Machine-learning estimates for possibly hypothetical materials (not simulated directly)

With ML-r2SCAN+rVV10 with HSE06 band edges, we obtain for cubic GeTe(110) on MgCN2(01-12) a valence-band offset (GeTe minus MgCN2) of 1.9 eV.